Estimated by a model fitted to DFT

Compound & Method & Remark & Work of separation [J/m²] \\
\hline
strontium yttrium oxide (001)/calcium fluoride (111) junction & ML-r²SCAN+rVV10 & - & 0.99 \\
copper(111)/ZrPtGe(001) junction & ML-r²SCAN+rVV10 & - & 3.11 \\
cesium chloride (100)/Gd3BiO3(100) junction & ML-r²SCAN+rVV10 & - & 0.79 \\
lead bromide (001)/calcium magnesium nitride (0001) junction & ML-r²SCAN+rVV10 & - & 0.56 \\
I4/mmm La2BiO2(101) on Fm-3m NbC(100) & ML-r²SCAN+rVV10 & - & 1.11 \\
niobium ditelluride (20-1)/Ir4Si5(100) junction & ML-r²SCAN+rVV10 & - & 1.15 \\
NbIr3(111)/dititanium oxide (10-10) junction & ML-r²SCAN+rVV10 & - & 5.76 \\
indium antimonide (110)/antimony trisulfide (100) junction & ML-r²SCAN+rVV10 & - & 0.21 \\
LaCd(100)/tantalum carbide (100) junction & ML-r²SCAN+rVV10 & - & 2.06 \\
Cmcm BaPd(010) on P63/mmc V2AlC(0001) & ML-r²SCAN+rVV10 & - & 1.69 \\
Zr3Si(110)/strontium orthovanadate (01-12) junction & ML-r²SCAN+rVV10 & this method failed a lab check: work of separation & 1.8 \\
V3Sn(110)/niobium triselenide (001) junction & ML-r²SCAN+rVV10 & - & 3.66 \\